Surrogate-model predictions

Within ML-estimated HSE06 hybrid DFT, aluminum-site boron paired with aluminum-site potassium in alpha-alumina (remark: shallow levels aren't counted) is found to have a transition level above valence band (-1/-2) of 2.32 eV.

Within ML-predicted r2SCAN meta-GGA, interstitial gold ($\mathrm{Au_{i}}$) diffusion in cubic silicon (space group Fd-3m) (diamond-cubic, charge state -1) is found to have a migration barrier of 0.59 eV.

Silicon-site gold paired with carbon-site chlorine in 4H-silicon carbide (space group P6$_3$mc) was studied in estimated HSE06 hybrid DFT, where its binding energy (positive if they attract) (Fermi level at the conduction band's bottom) equals 2.78 eV.

Within ML-predicted HSE06 hybrid DFT, Cd on Hf's site next to interstitial Ni in monoclinic HfO2 (space group P21/c) is found to have a binding energy (positive if they attract) (Cd_Hf(-2) + Ni_i(0) → Cd_Hf–Ni_i(-2)) of 0.64 eV.

Zirconium-site tungsten paired with interstitial copper in monoclinic zirconia (space group P2$_1$/c) was studied in ML-HSE06 hybrid DFT, where its binding energy (positive if they attract) (between neutral defects) equals 0.7 eV.

Aluminum-site hafnium paired with aluminum-site rhenium in wurtzite aluminum nitride was studied in estimated HSE06 hybrid DFT (remark: shallow levels aren't counted), where its transition level above valence band (-1/-2) equals 5.51 eV.